ML-HSE06+SOC gives the InAsP (93.75% P)/GaAs interface grown on GaAs(001) (remark: this method failed a lab check) a band offset VBM(InAs0.0625P0.9375) − VBM(GaAs) of -0.23 eV.
ML-HSE06+SOC gives AlAs0.4375Sb0.5625/InAs0.6875Sb0.3125 on In0.125Al0.875Sb(001) (remark: this method failed a lab check) a band offset VBM(AlAs0.4375Sb0.5625) − VBM(InAs0.6875Sb0.3125) of -0.17 eV.
ML-HSE06+SOC predicts that the Al0.625Ga0.375As0.6875P0.3125/AlGaAs (18.75% Al) interface grown on InP(001) (remark: this method failed a lab check) has a band offset VBM(Al0.625Ga0.375As0.6875P0.3125) − VBM(Al0.1875Ga0.8125As) of -0.30 eV.
ML-HSE06+SOC predicts that the In0.3125Ga0.6875As0.875Sb0.125/GaPSb (43.75% Sb) interface grown on In0.625Al0.375As(001) (remark: this method failed a lab check) has a band offset VBM(In0.3125Ga0.6875As0.875Sb0.125) − VBM(GaP0.5625Sb0.4375) of -0.10 eV.
ML-HSE06+SOC predicts that the GaPSb (75% Sb)/InAlSb (18.75% In) interface grown on InAs(110) (remark: this method failed a lab check) has a band offset VBM(GaP0.25Sb0.75) − VBM(In0.1875Al0.8125Sb) of 0.15 eV.
ML-HSE06+SOC gives the InGaAs (68.75% In)/In0.5625Al0.4375As0.9375Sb0.0625 interface grown on InP(001) (remark: this method failed a lab check) a band offset VBM(In0.6875Ga0.3125As) − VBM(In0.5625Al0.4375As0.9375Sb0.0625) of 0.16 eV.
ML-HSE06+SOC predicts that the InAs/ZnSSe (43.75% Se) interface grown on GaAs(001) (remark: this method failed a lab check) has a band offset VBM(InAs) − VBM(ZnS0.5625Se0.4375) of 1.39 eV.
ML-HSE06+SOC gives the AlN/In0.0625Al0.3125Ga0.625N interface grown on In0.125Ga0.875N(0001) (remark: this method failed a lab check) a band offset VBM(AlN) − VBM(In0.0625Al0.3125Ga0.625N) of -0.27 eV.
ML-HSE06+SOC predicts that the SiSn (12.5% Sn)/In0.0625Al0.9375As0.3125P0.6875 interface grown on Si(001) (remark: this method failed a lab check) has a band offset VBM(Si0.875Sn0.125) − VBM(In0.0625Al0.9375As0.3125P0.6875) of 0.89 eV.
ML-HSE06+SOC predicts that the GeSn (6.25% Sn)/MgS interface grown on Si(001) (remark: this method failed a lab check) has a band offset VBM(Ge0.9375Sn0.0625) − VBM(MgS) of 2.54 eV.
ML-HSE06+SOC predicts that the HgZnS (37.5% Hg)/MgS interface grown on Si(110) (remark: this method failed a lab check) has a band offset VBM(Hg0.375Zn0.625S) − VBM(MgS) of 1.24 eV.
ML-HSE06+SOC gives the In0.625Ga0.375As0.1875P0.8125/Al0.3125Ga0.6875As0.9375Sb0.0625 interface grown on InP(001) (remark: this method failed a lab check) a band offset VBM(In0.625Ga0.375As0.1875P0.8125) − VBM(Al0.3125Ga0.6875As0.9375Sb0.0625) of -0.30 eV.
ML-HSE06+SOC predicts that GaAs0.5Sb0.5/GaP0.6875Sb0.3125 on InP(001) (remark: this method failed a lab check) has a band offset VBM(GaAs0.5Sb0.5) − VBM(GaP0.6875Sb0.3125) of 0.08 eV.
ML-HSE06+SOC gives the ZnTe/CdMgSe (43.75% Cd) interface grown on ZnTe(001) (remark: this method failed a lab check) a band offset VBM(ZnTe) − VBM(Cd0.4375Mg0.5625Se) of 1.24 eV.
ML-HSE06+SOC predicts that the In0.5Al0.5As0.375P0.625/CdS interface grown on InP(001) (remark: this method failed a lab check) has a band offset VBM(In0.5Al0.5As0.375P0.625) − VBM(CdS) of 0.98 eV.
ML-HSE06+SOC predicts that In0.1875Ga0.8125As0.625Sb0.375/GaAs0.6875P0.3125 on GaAs(001) (remark: this method failed a lab check) has a band offset VBM(In0.1875Ga0.8125As0.625Sb0.375) − VBM(GaAs0.6875P0.3125) of 0.72 eV.
ML-HSE06+SOC gives the InGaAs (37.5% In)/In0.5Al0.125Ga0.375As0.625P0.375 interface grown on GaP(001) (remark: this method failed a lab check) a band offset VBM(In0.375Ga0.625As) − VBM(In0.5Al0.125Ga0.375As0.625P0.375) of 0.27 eV.
ML-HSE06+SOC predicts that ZnTe/MgSe0.75Te0.25 on InSb(110) (remark: this method failed a lab check) has a band offset VBM(ZnTe) − VBM(MgSe0.75Te0.25) of 1.04 eV.
ML-HSE06+SOC gives Al0.1875Ga0.8125N/In0.0625Al0.625Ga0.3125N on GaN(0001) (remark: this method failed a lab check) a band offset VBM(Al0.1875Ga0.8125N) − VBM(In0.0625Al0.625Ga0.3125N) of 0.20 eV.
ML-HSE06+SOC predicts that the Si/SiGe (6.25% Ge) interface grown on GaAs(110) (remark: this method failed a lab check) has a band offset VBM(Si) − VBM(Si0.9375Ge0.0625) of -0.03 eV.
ML-HSE06+SOC predicts that the InAsP (62.5% P)/Si interface grown on GaSb(110) (remark: this method failed a lab check) has a band offset VBM(InAs0.375P0.625) − VBM(Si) of -0.35 eV.
ML-HSE06+SOC gives the In0.0625Ga0.9375As0.6875Sb0.3125/InGaAs (37.5% In) interface grown on InP(001) (remark: this method failed a lab check) a band offset VBM(In0.0625Ga0.9375As0.6875Sb0.3125) − VBM(In0.375Ga0.625As) of 0.27 eV.
ML-HSE06+SOC gives the InGaP (93.75% In)/In0.0625Al0.9375As0.0625Sb0.9375 interface grown on GaSb(001) (remark: this method failed a lab check) a band offset VBM(In0.9375Ga0.0625P) − VBM(In0.0625Al0.9375As0.0625Sb0.9375) of -0.43 eV.
ML-HSE06+SOC predicts that the InGaP (12.5% In)/In0.125Al0.3125Ga0.5625As interface grown on GaAs(001) (remark: this method failed a lab check) has a band offset VBM(In0.125Ga0.875P) − VBM(In0.125Al0.3125Ga0.5625As) of -0.21 eV.
ML-HSE06+SOC predicts that the Hg0.5625Zn0.3125Cd0.125S0.125Se0.875/AlPSb (62.5% Sb) interface grown on InP(001) (remark: this method failed a lab check) has a band offset VBM(Hg0.5625Zn0.3125Cd0.125S0.125Se0.875) − VBM(AlP0.375Sb0.625) of -0.51 eV.
ML-HSE06+SOC gives the Al0.25Ga0.75As0.6875P0.3125/AlAsP (25% P) interface grown on In0.3125Ga0.6875P(001) (remark: this method failed a lab check) a band offset VBM(Al0.25Ga0.75As0.6875P0.3125) − VBM(AlAs0.75P0.25) of 0.40 eV.
ML-HSE06+SOC gives the InGaP (31.25% In)/InAsP (68.75% P) interface grown on GaAs(110) (remark: this method failed a lab check) a band offset VBM(In0.3125Ga0.6875P) − VBM(InAs0.3125P0.6875) of -0.44 eV.
ML-HSE06+SOC gives the Hg0.1875Zn0.625Cd0.1875S0.4375Se0.5625/ZnSe interface grown on AlAs0.5625P0.4375(001) (remark: this method failed a lab check) a band offset VBM(Hg0.1875Zn0.625Cd0.1875S0.4375Se0.5625) − VBM(ZnSe) of -0.05 eV.
ML-HSE06+SOC predicts that the Hg0.375Cd0.125Mg0.5S/ZnCdS (37.5% Zn) interface grown on GaAs(110) (remark: this method failed a lab check) has a band offset VBM(Hg0.375Cd0.125Mg0.5S) − VBM(Zn0.375Cd0.625S) of 0.02 eV.
ML-HSE06+SOC predicts that the InGaAs (50% In)/In0.5Al0.5As0.25P0.75 interface grown on In0.0625Ga0.9375P(001) (remark: this method failed a lab check) has a band offset VBM(In0.5Ga0.5As) − VBM(In0.5Al0.5As0.25P0.75) of 0.77 eV.
ML-HSE06+SOC predicts that the AlAsSb (43.75% Sb)/InGaAs (37.5% In) interface grown on InP(001) (remark: this method failed a lab check) has a band offset VBM(AlAs0.5625Sb0.4375) − VBM(In0.375Ga0.625As) of -0.13 eV.
ML-HSE06+SOC gives AlP/GaAs0.5P0.5 on GaAs(001) (remark: this method failed a lab check) a band offset VBM(AlP) − VBM(GaAs0.5P0.5) of -0.77 eV.